# A fitted model's guesses for possibly hypothetical materials (not simulated directly)

We ran ML-r2SCAN+U on hexagonal Ca3FeIr2O9 (#194) and found that its K0 is 159 GPa. We ran ML-r²SCAN on rhombohedral Y4Rh2Au (#166) and found that its modulus of rigidity (G) is 29.9 GPa. We ran ML-r2SCAN+rVV10 on a-AlTiSnBiOx (Al:Ti:Sn:Bi = 33:33:25:9) (remark: a learned potential made the glass) and found that its dens. is 5.02 g/cm3. When orthorhombic ScCuBe2S4 (#63) is calculated with ML-r²SCAN, the electron band mass is 0.87 mₑ.